P6̄2m Pd₂Si(101̄0)/Pm3̄m RbMnF₃(111)
functional: ML-r2SCAN+rVV10 with HSE06 band edges
remark: this method failed a lab check
ΦBn: 3.17 eV

cesium rubidium cadmium hydride CsRb₂CdH₅ in Pnnm, #58
functional: ML-r²SCAN
remark: without LO-TO splitting
highest-frequency Γ mode without LO–TO splitting: 1466 cm^-1

platinum zinc silicide Pt₆Zn₂Si in Fm3̄m, #225
functional: ML-r²SCAN
predicted band gap Eg: 0.00 eV

Pmmn RuB₂(110)/P4₂/mnm ZnF₂(110)
functional: ML-r2SCAN+rVV10 with HSE06 band edges
remark: this method failed a lab check
ΦBn: 1.56 eV

LaAgCaTeO₆ in P2₁, #4, temperature: 300
functional: ML-r²SCAN
Tr(κL)/3 of the isotopically pure material at 300 K (BTE, r2SCAN functional): 1.51 W/mK

BeCd₂TeSe₂ in Cmc2₁, #36, (010) surface plane
functional: ML-r2SCAN+rVV10
ionization potential (IP): 5.85 eV

CdZnTe₂(001) covered by PdGa
functional: ML-r²SCAN
specific interfacial energy: 0.88 J/m^2

Mn2V3GaCo4W13 in P21
functional: ML-r²SCAN
E_f: 0.02 eV per atom

Sr₈V₂SbPO₁₅ in P2₁/c, #14
functional: ML-r2SCAN+U and HSE06
high-frequency dielectric constant ε∞: 3.48

Sr2SnO4 in Fmm2
functional: ML-r²SCAN
shear modulus of elasticity: 61 GPa

amorphous Fe67Co16P17
functional: ML-r²SCAN
remark: a learned potential made the glass
gravimetric density: 7.40 g cm⁻³

amorphous Al–Si–O–N (22.5 at.% Al, 18.4 at.% Si, 36.7 at.% O and 22.5 at.% N)
functional: ML-r²SCAN
remark: a learned potential made the glass
static relative permittivity: 8.1

Sc3Al4 in Cmmm
functional: ML-GGA-PBEsol
incompressibility: 81 GPa

crystalline WTi on amorphous Al2O3
functional: ML-r²SCAN
remark: a learned potential made the glass
unrelaxed interfacial separation energy per unit area: 3.65 J/m^2

LuTaO4 in C2/c, W on Ta's site
functional: ML-HSE
remark: further charges may be stable
(-/0) defect level above the top of the valence band: 4.53 eV

P4̄2₁m BaSe₃(101) on P4̄m2 AlInP₂(001) [zincblende (100)]
functional: ML-r2SCAN+rVV10 with HSE06 band edges
VBO (BaSe₃ relative to AlInP₂): -0.40 eV

Hf₂Ti₂In₃ intermetallic in P6/mmm, #191
functional: ML-r2SCAN, quasi-harmonic to first order
average linear CTE at 300 K (r2SCAN): 9.7 ppm/K

Fr₂KZrOF₅ in P1̄, #2
functional: ML-HSE
predicted band gap Eg: 6.30 eV

Ag in P63/mmc, dilute Sc solute
functional: ML-r²SCAN
solution energy referenced to the solute's elemental chemical potential: -0.44 eV

C4H5BK2O7 in P212121
functional: ML-r2SCAN+rVV10
effective hole mass: 16.7 m0

LaFe₂SiC in Cmcm, #63, (112) surface plane
functional: ML-RPBE
DFT (RPBE) adsorption energy for O*: -1.50 eV

bilayer CuBiTi₂Se₆ (space group 148)
functional: ML-r2SCAN+rVV10
remark: this method failed a lab check
work of separation: 0.330 J/m^2

V₆As₁₀Ru₁₂N₅ in C2/m, #12
functional: ML-r²SCAN
predicted band gap Eg: 0.00 eV

ScSeO in P21/c
functional: ML-r²SCAN
incompressibility: 102 GPa

ScC₃Bi₄ in P4/mmm, #123, pair of C_Sc and Sc_C antisite defects, charge: 0
functional: ML-r²SCAN
antisite pair formation energy (nearby sites): 4.73 eV

Ga₂AsSb(001) covered by AuGa
functional: ML-r²SCAN
specific interfacial energy: 0.58 J/m^2

Cd(0001)/KBr(110)
functional: ML-r2SCAN+rVV10 with HSE06 band edges
ΦBn: 2.27 eV

copper aluminum oxide CuAl₃O₆ in P2/m, #10, Ni(Cu) defect
functional: ML-r2SCAN with HSE06 band edges
remark: further charges may be stable
(-/0) defect level above the top of the valence band: 2.17 eV

silver copper gold fluoride Ag₂CuAuF₆ in P1̄, #2
functional: ML-r²SCAN
effective hole mass: 5.7 m0

tungsten cobalt nickel phosphide W₂CoNiP₄ in I4̄m2, #119
functional: ML-r2SCAN+rVV10
E_f: -0.42 eV per atom

Hf₄GaC₂Sb in P6̄m2, #187
functional: ML-r²SCAN
E_f: -0.83 eV per atom

CoTaMoC glass (atomic ratio Co:Ta:Mo:C = 69:19:6:6)
functional: ML-r²SCAN
remark: a learned potential made the glass; the modulus is about 15% above a fully relaxed glass's
E: 170 GPa